Within ML-r²SCAN, lanthanum sesquisulfide (space group Cc) (remark: without LO-TO splitting) is found to have a highest optical phonon frequency at Γ of 291 cm⁻¹.
Cu2InGaTe4 (space group I-4) was studied in ML-r²SCAN, where its isotopically pure average lattice thermal conductivity at room temperature (r2SCAN, BTE) equals 8.4 W/(m·K).
the monolayer WSe₂/amorphous Al₀.₆Pr₀.₄O₁.₅ interface was studied in ML-r2SCAN with hybrid band edges (remark: a learned potential made the glass; this method failed a lab check; 4f levels left out), where its electron injection barrier equals 2.33 eV.
a-Ga₁₄Si₉As₁₆Te₅₃Se₈ was studied in ML-r2SCAN+D3 (remark: a learned potential made the glass), where its energy of formation per atom equals -0.08 eV atom⁻¹.
Within ML-r²SCAN, F₄Hg₃ (space group P6₃/m) is found to have a predicted E_gap of 1.84 eV.
Within ML-r²SCAN, Ca21Mg5Al2O29 (space group P3m1) (remark: without LO-TO splitting) is found to have a highest optical phonon frequency at Γ of 739 cm⁻¹.
Zn(0001) on BaF2(111) (fluorite structure) was studied in ML-r2SCAN+rVV10 with HSE06 band edges, where its n-type Schottky barrier equals 3.26 eV.
amorphous Nb0.7Zr0.3O2.01N0.22 on 4H-SiC was studied in ML-r2SCAN with hybrid band edges (remark: a learned potential made the glass; this method failed a lab check), where its electron injection barrier equals -0.41 eV.
Within an ML model of a dielectric-dependent hybrid + SOC, LaGaO3/Ca0.5Pb0.5SnO3 on NaTa0.5Sb0.5O3(001) (remark: this method failed a lab check) is found to have a CBO (Ca₀.₅Pb₀.₅SnO₃ relative to LaGaO₃) of -1.43 eV.
Within ML-r2SCAN+rVV10, H20C29N3Cl5O5 (space group P-1) is found to have a conduction-band effective mass of 10.5 mₑ.
Within ML-r²SCAN, Co₂₆Fe₈Ga₄Pt₁₃Y₁₈ (space group Cm) is found to have a G of 50 GPa.
The point defect Cr_Y in Hf₃O₁₂Y₄ (space group P1̄) was studied in ML-r2SCAN with HSE06 band edges (remark: further charges may be stable), where its (0/+1) level relative to the valence band maximum equals 2.02 eV.
A (011̄2) slab of ClCsK (space group R3m) was studied in ML-r²SCAN, where its γ_surf equals 0.09 J/m^2.
Within ML-r²SCAN, Al₅Sr₄ (space group R3c) is found to have a G of 24.0 GPa.
C₁₀H₁₄Br₂ClN (space group P1̄) was studied in ML-r2SCAN+rVV10, where its compression modulus equals 11.7 GPa.
Within ML-r²SCAN, CuAl2 on BAs(001) is found to have an interfacial energy γ of 0.99 J/m^2.
a-(SnO₂)₀.₄₈₇(HfO₂)₀.₂₄₉(SiO₂)₀.₂₂₈(In₂O₃)₀.₀₃₆ was studied in ML-r2SCAN with HSE06's shift (remark: a learned potential made the glass; this method failed a lab check), where its predicted Tauc optical gap equals 3.48 eV.
Within ML-r2SCAN+rVV10, HgMg₂O₂Se (space group Cmc2₁) (remark: without LO-TO splitting) is found to have a highest optical phonon frequency at Γ of 570 cm⁻¹.
Within ML-HSE06 + SOC, the AlP/AlAs₀.₆₂₅P₀.₃₇₅ heterojunction, (001) orientation, at the in-plane lattice constant of GaSb (remark: this method failed a lab check) is found to have a CBO (AlAs₀.₆₂₅P₀.₃₇₅ relative to AlP) of 0.14 eV.
Within ML-r²SCAN, IrSc (space group Cmcm) is found to have an electron-phonon resistivity at 300 K of 14.6 μΩ·cm.
Bi₇Hf₂Pd₆TaTm₃ (space group P23) was studied in ML-r²SCAN, where its Drude plasma frequency equals 1.89 eV.
Within ML-DD-RSH-CAM, interstitial O in Hg2Pd2O5 (space group P2) (remark: further charges may be stable) is found to have a (−1/0) level relative to the valence band maximum of 1.65 eV.
Within ML-r²SCAN, AgAu₆Pt (space group P4/mmm) is found to have a G of 25.6 GPa.
Within an ML model of the study of a defect (r2SCAN, against HSE06's band edges, with one trapped carrier's self-interaction removed), the point defect Hᵢ in Co₃O₆Sn (space group P2/m) (remark: further charges may be stable) is found to have an E_f(defect) at E_F = (E_V + E_C)/2 for the most favorable chemical potentials of 0.60 eV.